## Ce3U3I4Br6Cl8 [Pm]
ML-r2SCAN+U+rVV10 and HSE06 results
ε(0): 9.3